Formula; Space group; System; Method; Remark; Result
film of Mo(110) on SrSnO₃(001); -; -; ML-r²SCAN+rVV10; this method failed a lab check; interfacial cleavage energy 3.1 J/m2
mercury zinc tin phosphide HgZnSn₂P₄; I4̄; Zn vacancy defect; ML-r²SCAN+rVV10 with HSE06 band edges; further charges may be stable; acceptor level (0/−) above E_v 0.4 eV
ThZr₂AsPdRh₂; I4/mcm; -; ML-PBEsol + SOC; -; intrinsic resistivity at 300 K 57 μΩ·cm
CaSiAs2S6; Cm; (010) surface; ML-r2SCAN; -; ionization energy 5.8 eV
amorphous Ge₄₁Te₃₈Se₂₁; -; -; ML-r²SCAN+rVV10; a learned potential made the glass; density ρ 5.1 g/cm^3
amorphous Si₀.₈₁Lu₀.₁₉O₁.₁₆N₀.₅; -; -; an ML model of a learned potential; -; density ρ 3.3 g/cm^3
KLiUCl6; P-31c; -; ML-r²SCAN+U; -; hole effective mass 31 m_0
MnSr₂O₃F(100) slab; P4/nmm; from the bulk band edges; ML-HSE06; -; ionization energy 4.0 eV
CoAl(110) on a monoclinic Ga₂O₃(100) substrate; -; -; ML-r²SCAN+rVV10 with HSE06 band edges; this method failed a lab check; Schottky barrier to the conduction band 0.1 eV
amorphous Si₀.₇₅Sc₀.₂₅O₁.₀₂N₀.₅₇; -; -; ML-r2SCAN; a learned potential made the glass; ΔE_form -2.3 eV per atom
rubidium scandium sulfide RbSc₅S₈; C2/m; S-site N; ML-r²SCAN with HSE06 band edges; further charges may be stable; acceptor level (0/−) above E_v 0.2 eV
Zn2GaAl3; P63/mmc; Ga and Al on each other's sites, charge: 0; ML-r2SCAN; -; formation energy of a pair of neighbouring anti-site defects 0.0 eV